Surrogate-model predictions

When the tetragonal Hf₂Ge(112)/trigonal Sc₂C(011̄1) interface is calculated with ML-r²SCAN+rVV10, the interface separation energy is 2.43 J m⁻².
When P-3m1 MgBe2N2(0001) on Cm ScAl3N4(010) [wurtzite (11-20)] is calculated with ML-r²SCAN+rVV10, the interface separation energy is 1.69 J m⁻².
When the CuZn(110)/AlF₃(101̄0) (rhombohedral trifluoride structure) interface is calculated with ML-r²SCAN+rVV10 (remark: this method failed a lab check: a work of adhesion's change between two substrates), the work of interfacial separation per unit area is 0.22 J m⁻².
We ran ML-r²SCAN+rVV10 on the monoclinic Pd₇Se₂(101̄)/W(110) [Im3̄m] interface and found that its interface separation energy is 4.41 J m⁻².